Estimates for ideal, clean interfaces

Task: estimate the ML-predicted r2SCAN+rVV10 result for orthorhombic TiSi (001) on top of hexagonal SrCuAs (0001) (remark: this method failed a lab check: work of separation).
Answer: work of separation per unit area 0.91 J m-2

Task: estimate the ML-predicted r2SCAN+rVV10 result for orthorhombic YSi (111) on top of face-centered cubic Al (100).
Answer: work of separation per unit area 1.93 J m-2

Q: What does ML-predicted r2SCAN+rVV10 give for face-centered cubic Pd (111) on top of trigonal SiO2 (10-11) (remark: this method failed a lab check: work of separation)?
A: The work of separation per unit area is 2.01 J m-2.

Task: estimate the ML-predicted r2SCAN+rVV10 result for tetragonal CrO2 (101) on top of β-Ta2N (0001).
Answer: work of separation per unit area 4.37 J m-2